Crystal & Space group & Case & Method & Remark & E(0/−) - E_VBM [eV] \\
\hline
Y2Hf2O5Se2 & I4/mmm & magnesium dopant on an yttrium site & ML-DD-RSH-CAM & further charges may be stable & 0.22 \\
NaSiO(AsO4) & C2/c & silicon antisite on the arsenic site & ML-r2SCAN with HSE06 band edges & further charges may be stable & 1.62 \\